ML-r²SCAN predicts that Ca8Ga8Ge16Ir7Rh (I-4m2, No. 119) has a bulk modulus of 98 GPa.
ML-r²SCAN gives HfCaAsP (R3m, No. 160) a bulk modulus of 83 GPa.
ML-r²SCAN gives V2Pd3Pt (Pmm2) a bulk modulus of 194 GPa.
ML-r²SCAN predicts that Nb4Mn3 (I4/mmm) has a bulk modulus of 167 GPa.
ML-r²SCAN predicts that Ca9HfNb2Ga2O19 (P21) has a bulk modulus of 127 GPa.
ML-r²SCAN+rVV10 gives TcHg10MnTe4S8 (P1, No. 1) a bulk modulus of 30 GPa.
ML-r²SCAN+rVV10 predicts that Y6Si2PTe3 (C2/m, No. 12) has a bulk modulus of 71 GPa.
ML-r²SCAN predicts that Al3ZnO5 (P3, No. 143) has a bulk modulus of 180 GPa.
ML-r²SCAN+U gives MgGd3O (P-6m2, No. 187) a bulk modulus of 58 GPa.
ML-r²SCAN gives ThPd7 (P-3m1) a bulk modulus of 161 GPa.
ML-r²SCAN+rVV10 gives SiSe (R3m, No. 160) a bulk modulus of 47 GPa.
ML-r²SCAN predicts that In3Mg (P4/mmm, No. 123) has a bulk modulus of 44 GPa.
ML-r²SCAN+U+rVV10 predicts that CuLuEuO4 (I4mm, No. 107) has a bulk modulus of 162 GPa.
ML-r²SCAN predicts that Au3Nb (I4/mmm, No. 139) has a bulk modulus of 182 GPa.
ML-r²SCAN+U predicts that CeNa2Br6 (P-3m1, No. 164) has a bulk modulus of 13 GPa.
ML-r²SCAN predicts that Nb8Ga7AlBa16O48 (Fm-3m, No. 225) has a bulk modulus of 168 GPa.
ML-r²SCAN predicts that Sn3Mg6SrBa2 (Im-3m, No. 229) has a bulk modulus of 34 GPa.
ML-r²SCAN predicts that Ti3C2Hg (R-3m, No. 166) has a bulk modulus of 163 GPa.
ML-r²SCAN+rVV10 gives InAuTe4 (C2/m, No. 12) a bulk modulus of 45 GPa.
ML-r²SCAN gives Fe5Si6Ge4Rh5 (P21, No. 4) a bulk modulus of 175 GPa.
ML-r²SCAN+U+rVV10 gives WFrF6 (C2/c, No. 15) a bulk modulus of 19 GPa.
ML-r²SCAN gives Pd3Rh2Sc (Cmmm, No. 65) a bulk modulus of 184 GPa.
ML-r²SCAN gives Sc7Na3O12 (P-1, No. 2) a bulk modulus of 124 GPa.
ML-r²SCAN predicts that NiScB3 (P-3m1, No. 164) has a bulk modulus of 210 GPa.
ML-r²SCAN gives RbHCl2 (I4/mcm, No. 140) a bulk modulus of 15 GPa.
ML-r²SCAN+U predicts that Sr2NiNbO6 (C2/m) has a bulk modulus of 155 GPa.
ML-r²SCAN predicts that Cr2YO4Br (P4/mmm, No. 123) has a bulk modulus of 116 GPa.
ML-r²SCAN+rVV10 gives Ba2Sr3CaP3F3 (P21/c) a bulk modulus of 46 GPa.
ML-r²SCAN predicts that AuAgCu2YBa2 (Amm2, No. 38) has a bulk modulus of 38 GPa.
ML-r²SCAN gives RuSb4 (C2/m, No. 12) a bulk modulus of 84 GPa.
ML-r²SCAN gives Sr4ErH18IrRu2 (P212121, No. 19) a bulk modulus of 56 GPa.
ML-r²SCAN predicts that MoCo2Pt (I4/mmm) has a bulk modulus of 231 GPa.